| formula | symmetry | method | estimated smallest direct gap [eV] |
|---|---|---|---|
| Rb2Na5Al2RuO9 | C2 | ML-r2SCAN | 1.50 |